Estimated by a model fitted to DFT

When orthorhombic K2PtS2 (011) grown on cubic Ge (100) is calculated with ML-r2SCAN+rVV10, the work of separation W_sep is 0.4 J/m^2.

When P3121 Te(10-10) on P42/mnm ZnF2(101) is calculated with ML-r2SCAN+rVV10, the work of separation W_sep is 0.3 J/m^2.

We ran ML-r2SCAN+rVV10 on R3m BaTiO3(11-20) on P21/c Ca3WO6(10-1) and found that its work of separation W_sep is 2.3 J/m^2.

When cubic Ti2C (111) grown on hexagonal Si3N4 (10-10) is calculated with ML-r2SCAN+rVV10 (remark: this method failed a lab check: work of separation), the work of separation W_sep is 4.4 J/m^2.

When tetragonal Cu2ZnSnSe4 (100) grown on cubic SrO (100) is calculated with ML-r2SCAN+rVV10, the work of separation W_sep is 0.4 J/m^2.

We ran ML-r2SCAN+rVV10 on trigonal Ta2C (0001) grown on rhombohedral Al2O3 (0001) (remark: this method failed a lab check: work of separation) and found that its work of separation W_sep is 1.6 J/m^2.

When P-3m1 ZrSe2(0001) on P2/c LuTaO4(010) is calculated with ML-r2SCAN+rVV10, the work of separation W_sep is 0.3 J/m^2.

When cubic Sr3SnO (100) grown on cubic DyH2 (111) is calculated with ML-r2SCAN+rVV10, the work of separation W_sep is 0.9 J/m^2.

We ran ML-r2SCAN+rVV10 on RuAl (110) on a TaB (101) substrate (remark: this method has passed no lab check, and failed one on pairs that react) and found that its work of separation W_sep is 4.1 J/m^2.

When cubic CuS2 (100) grown on tetragonal Sn (110) is calculated with ML-r2SCAN+rVV10, the work of separation W_sep is 0.7 J/m^2.

We ran ML-r2SCAN+rVV10 on cubic BN (100) grown on orthorhombic Sr2GeSe4 (010) and found that its work of separation W_sep is 1.1 J/m^2.

When cubic Co2MnSi (110) grown on cubic Na2Se (110) is calculated with ML-r2SCAN+rVV10 (remark: this method failed a lab check: work of separation), the work of separation W_sep is 0.9 J/m^2.